# Properties predicted by machine learning for known or invented materials (not first-principles results)

With ML-DFT-r2SCAN, we obtain for a dilute Ag impurity in copper a heat of solution from its element of 0.61 eV.
Calculations on a dilute Ge impurity in antimony (R-3m) with ML-r2SCAN+rVV10 yield a heat of solution from its element of 0.27 eV.
Calculations on (NO2)8(PClF5)(PF6)7 (Amm2) with ML-DFT-r2SCAN yield an electronic permittivity by r2SCAN of 2.04.
Calculations on the (201) surface of YMo3C4 (Cmmm) with ML-RPBE yield an adsorption energy of OOH by RPBE of 2.60 eV.
With ML-r2SCAN with HSE06 band edges, we obtain for diamond(111) covered by ScRe2 (remark: this method failed a lab check) an electron barrier of 4.08 eV.
Calculations on La3Zn12Ni3Pt3W (P-1) with ML-DFT-r2SCAN yield a plasma frequency of 2.81 eV.
With ML-DFT-r2SCAN, we obtain for the (101) face of Ti2V2C3 (C2/m) a surface energy of 2.32 J/m2.
With ML-r2SCAN+U and HSE06, we obtain for FeSnF4 (Pmmn) an electronic permittivity of 2.97.